Formula  Symmetry  Functional  Elastic shear modulus [GPa]
C12H11PtIN3As2  P-1  ML-r2SCAN+rVV10  5.1
ZnSiLa  F-43m  ML-r²SCAN  28.1
NaLi2SF  P3m1  ML-r2SCAN+rVV10  27.5
K4LiFe3Br14  C2/m  ML-r2SCAN+U+rVV10  7.1
Gd3TiAg3PdAu2  I4/mmm  ML-r²SCAN  31.5
AlInPbI2Cl4  Pnma  ML-r2SCAN+rVV10  5.5
ScZn2Au2  Cmcm  ML-r²SCAN  38.8
Zr2N2Se  P-3m1  ML-r2SCAN+rVV10  86
NiCr3Pa4(BO3)8  P1  ML-r²SCAN  58
NiV2S4  Fd-3m  ML-r²SCAN  43.7
BiMnScAlO6  P31m  ML-r²SCAN  68
Ra4Hg8Po3Te9  C2  ML-r2SCAN+rVV10  11.9
NaBiTe2  Fd-3m  ML-r²SCAN  19.1
In2Cu2SiTe8As  I-4  ML-r²SCAN  11.5
YCuNiSn8Pt9Rh3  I-4m2  ML-r²SCAN  46.5
LaPtSi  P-6m2  ML-r²SCAN  30.3
Ba2RaZrGe2O9  Pm-3m  ML-r2SCAN+U  117
Rb14Gd2Th7Te7O45  P4mm  ML-r²SCAN  58
Cu2Ti2SiO8  C2/m  ML-r2SCAN+U  61
LaTi2Pt3  P6/mmm  ML-r²SCAN  64
ZrAsS  Immm  ML-r2SCAN+rVV10  73
Nb3Se4  P63/m  ML-r²SCAN  45.9
NiCoC2  P4/mmm  ML-r²SCAN  104
NiSb6O8(SO4)2  P-1  ML-r2SCAN+rVV10  22.9